crystalline Zr on amorphous HfSiO4
functional: ML-r2SCAN
remark: a learned potential made the glass; this method failed a lab check
EWF: 3.91 eV

amorphous HfO2–crystalline Ti3Hf interface
functional: ML-r2SCAN
remark: a learned potential made the glass; this method failed a lab check
EWF: 3.59 eV

largely disordered IrTi on amorphous HfO2 with 7 O/nm² between them
functional: ML-r2SCAN
remark: a learned potential made the glass; this method failed a lab check
EWF: 4.42 eV

amorphous HfO2–Zr3Ti interface, with 2 O/nm² at the interface
functional: ML-r2SCAN
remark: a learned potential made the glass; this method failed a lab check
EWF: 3.55 eV

amorphous SiO2–Ca interface
functional: ML-r2SCAN
remark: a learned potential made the glass; this method failed a lab check
EWF: 2.97 eV

amorphous Al2O3–Pt3Bi interface, with 7 O/nm² at the interface
functional: ML-r2SCAN
remark: a learned potential made the glass; this method failed a lab check
EWF: 5.77 eV

Fe3Ta on amorphous ZrO2
functional: ML-r2SCAN
remark: a learned potential made the glass; this method failed a lab check
EWF: 4.09 eV

amorphous ZrO2–crystalline Ta3La interface
functional: ML-r2SCAN
remark: a learned potential made the glass; this method failed a lab check
EWF: 3.55 eV

largely disordered AlPt on amorphous Al2O3 with 2 O/nm² between them
functional: ML-r2SCAN
remark: a learned potential made the glass; this method failed a lab check
EWF: 4.37 eV

GaLu on amorphous Al2O3
functional: ML-r2SCAN
remark: a learned potential made the glass; this method failed a lab check
EWF: 3.45 eV

amorphous ZrO2–Tl3Ga interface
functional: ML-r2SCAN
remark: a learned potential made the glass; this method failed a lab check
EWF: 3.90 eV

amorphous ZrO2–Hf3Al interface
functional: ML-r2SCAN
remark: a learned potential made the glass; this method failed a lab check
EWF: 3.71 eV